Estimates, from a fitted model

# ML-estimated elastic constant C33 [gigapascals]; ML-estimated formation enthalpy [eV/atom]; ML-estimated rigidity [GPa]; ML-estimated Young's modulus E [gigapascals]
SrMg(CS3)2 (R-3): 48.3 -0.86 16.1 41
Ca13C2Sn5N10: 144 -0.84 40.9 100
In0.2Ga0.8AgS2: 82 -0.61 19.7 54
K6LiCr3Te8: 39.2 -0.85 9.0 23
GaAsSe4: 41.6 -0.34 13.0 32
Y1.79Sr0.21CuO4: 276 -2.97 74 190
Mn3Ti: 194 -0.23 77 190
Y0.2Ba0.8: 16.7 0.03 6.6 16
Tl3PO3: 43.6 -1.41 9.8 26
Nd0.96Sr0.04: 57 -0.03 15.6 40
PbCoF4: 114 -2.36 27.9 70
RbLi3NiI3Br3: 25.4 -1.31 6.3 17
SrH2O2 (P-3m1): 35.2 -2.01 19.4 48
Ba2HIrF7: 62 -2.95 16.7 43
TiIn2: 157 -0.23 45.7 120
Mg0.85Pt0.15F2: 158 -3.44 48.5 130
MnFePb2: 102 0.13 27.1 70
Lu0.05Pr0.95: 58 -0.07 15.3 39
Ba7B12Rh12 (R-3m): 120 -0.50 45.5 120
Tc0.2Re0.8: 649 -0.06 169 440
Si0.75Ge0.25O2: 119 -2.86 39.3 90
Ca12Ir5O21: 239 -2.40 45.2 120
GaP0.75Sb0.25O4: 116 -2.33 29.7 72
Pr0.06Dy0.94: 74 -0.05 23.1 58